Estimates for ideal, clean interfaces

CuAu(101) bonded to Ca-terminated orthorhombic perovskite-type CaSnO3(010) | ML-predicted r2SCAN+rVV10 (remark: this method failed a lab check: a work of adhesion's change between two substrates) | W_sep 0.93 J/m^2
tetragonal Ti2N(110)/tetragonal LaOF(101) stack | ML-predicted r2SCAN+rVV10 (remark: this method failed a lab check: work of separation) | W_sep 1.67 J/m^2
tetragonal Co2B(211)/CrB-type NiB(111) stack | ML-predicted r2SCAN+rVV10 | W_sep 4.37 J/m^2
I23 Bi12GeO20(110) on Fm-3m HfO2(110) | ML-predicted r2SCAN+rVV10 | W_sep 1.51 J/m^2
monoclinic Ni3Sn4(20-1)/hexagonal ScTe(10-10) stack | ML-predicted r2SCAN+rVV10 | W_sep 1.14 J/m^2
hexagonal Re(10-10)/tetragonal Mo2B(211) stack | ML-predicted r2SCAN+rVV10 | W_sep 5.37 J/m^2
cubic BaSnO3(110)/cubic Li2S(110) stack | ML-predicted r2SCAN+rVV10 | W_sep 1.38 J/m^2
Pm-3m NbO(100) on P63/mmc K3As(0001) | ML-predicted r2SCAN+rVV10 (remark: this method failed a lab check: work of separation) | W_sep 0.93 J/m^2
cubic Mo3Ga(100)/β-CdUO4(010) stack | ML-predicted r2SCAN+rVV10 (remark: this method failed a lab check: work of separation) | W_sep 2.12 J/m^2
hexagonal Dy(10-11)/α2-Ti3Al(10-10) stack | ML-predicted r2SCAN+rVV10 | W_sep 2.91 J/m^2
hcp Er(10-10)/tetragonal TaO2(110) stack | ML-predicted r2SCAN+rVV10 | W_sep 3.35 J/m^2
bcc Nb(110)/cubic Li3Sb(111) stack | ML-predicted r2SCAN+rVV10 (remark: this method failed a lab check: work of separation) | W_sep 1.25 J/m^2
hexagonal Mo2GaC(10-10)/cubic FeRh(110) stack | ML-predicted r2SCAN+rVV10 | W_sep 3.02 J/m^2
cubic RbCl(110)/tetragonal BaSrTi2O6(100) [perovskite (110)] stack | ML-predicted r2SCAN+rVV10 | W_sep 0.48 J/m^2
Cmcm InPO4(010) on P212121 BaSiO3(001) | ML-predicted r2SCAN+rVV10 | W_sep 0.8 J/m^2
cubic Tl2PtCl6(110)/tetragonal ZnF2(110) stack | ML-predicted r2SCAN+rVV10 | W_sep 0.25 J/m^2
fcc Au(111)/tetragonal Nb5Se4(110) stack | ML-predicted r2SCAN+rVV10 | W_sep 1.38 J/m^2
orthorhombic Ir3Si4(100)/tetragonal ZrH2(101) stack | ML-predicted r2SCAN+rVV10 | W_sep 3.2 J/m^2
tetragonal Co2B(110)/cubic V3Sb(100) stack | ML-predicted r2SCAN+rVV10 | W_sep 5.02 J/m^2
cubic Ir(110)/tetragonal HgCdTe2(100) [zincblende (110)] stack | ML-predicted r2SCAN+rVV10 (remark: this method failed a lab check: work of separation) | W_sep 2.35 J/m^2
rhombohedral LiPb(11-20)/tetragonal PbTiO3(210) stack | ML-predicted r2SCAN+rVV10 (remark: this method failed a lab check: work of separation) | W_sep 1.29 J/m^2
rock-salt ThP(100)/hexagonal Ta2GaC(0001) stack | ML-predicted r2SCAN+rVV10 | W_sep 2.97 J/m^2
cubic Ba3SnO(111)/fcc Pt(111) stack | ML-predicted r2SCAN+rVV10 | W_sep 3.15 J/m^2
cubic Sr3SnO(110)/bcc Mo(110) stack | ML-predicted r2SCAN+rVV10 | W_sep 1.39 J/m^2
P-6m2 TaN(10-10) on Fm-3m VN(100) | ML-predicted r2SCAN+rVV10 | W_sep 3.18 J/m^2
cubic Ir(111)/tetragonal Ba2PbO4(110) stack | ML-predicted r2SCAN+rVV10 (remark: this method failed a lab check: work of separation) | W_sep 1.99 J/m^2
cubic ScB12(111)/monoclinic Ga4GeO8(20-1) stack | ML-predicted r2SCAN+rVV10 (remark: this method failed a lab check: work of separation) | W_sep 1.19 J/m^2
P42/mnm CoGa3(111) on Cmcm SrSn(010) | ML-predicted r2SCAN+rVV10 | W_sep 1.16 J/m^2
tetragonal TaO2(100)/CsCl-type SmRh(110) stack | ML-predicted r2SCAN+rVV10 | W_sep 1.91 J/m^2
La(001) bonded to molybdenum disilicide-type MoSi2(001) | ML-predicted r2SCAN+rVV10 (remark: this method has passed no lab check, and failed one on pairs that react) | W_sep 3.22 J/m^2
α-Ta(100)/tetragonal Ba3In2O6(001) stack | ML-predicted r2SCAN+rVV10 (remark: this method failed a lab check: work of separation) | W_sep 2.32 J/m^2
monoclinic NbSb2(20-1)/tetragonal BaO2(001) stack | ML-predicted r2SCAN+rVV10 (remark: this method failed a lab check: work of separation) | W_sep 0.56 J/m^2